These calculated values have been blurred a little, so none is exact.

System: the orthorhombic MgB7(011)/trigonal Te(10-10) interface; functional: approximate r2SCAN+rVV10 with HSE06 band edges; CBM of the film relative to the substrate: 0.5 eV.
Estimated CBM of the film relative to the substrate for the tetragonal BaZrN2(001)/α-GaGeTe(0001) interface (approximate r2SCAN+rVV10 with HSE06 band edges): about 1.2 eV.
Within the approximate r2SCAN+rVV10 with HSE06 band edges approximation, the CBM of the film relative to the substrate for the orthorhombic BaZnOS(110)/tetragonal ScVO4(100) interface takes the value 1.78 eV.
Method: approximate r2SCAN+rVV10 with HSE06 band edges; property: CBM of the film relative to the substrate; structure: the monoclinic InGa3N4(010) [wurtzite (11-20)]/trigonal MgBe2N2(0001) interface; value: about -3.16 eV.
The value we adopt for the approximate r2SCAN+rVV10 with HSE06 band edges CBM of the film relative to the substrate of P-4m2 AlInAs2(112) [zincblende (110)] on Pmc21 AlInN2(100) [wurtzite (11-20)] is about 0.2 eV.
We report the approximate r2SCAN+rVV10 with HSE06 band edges CBM of the film relative to the substrate for the trigonal SnS2(0001)/monoclinic Ba3P14(10-1) interface as -1.4 eV.
[approximate r2SCAN+rVV10 with HSE06 band edges] The CBM of the film relative to the substrate for P-3m1 HfS2(0001) on R-3m Ca2AsI(10-14) is -2.05 eV.
For the orthorhombic Si2CN4(100)/cubic SnTe(100) interface, the approximate r2SCAN+rVV10 with HSE06 band edges CBM of the film relative to the substrate is 3.19 eV.
Property: CBM of the film relative to the substrate; system: the orthorhombic GeSe(001)/orthorhombic Sr2Nb2O7(010) interface; approximate r2SCAN+rVV10 with HSE06 band edges value: 0.56 eV.
This section concerns the orthorhombic LaYO3(100)/cuprite Cu2O(110) interface, whose CBM of the film relative to the substrate in approximate r2SCAN+rVV10 with HSE06 band edges is about 1.9 eV.
This section concerns the tetragonal SrHBr(001)/cubic AlP(110) interface, whose CBM of the film relative to the substrate in approximate r2SCAN+rVV10 with HSE06 band edges is 2.6 eV.
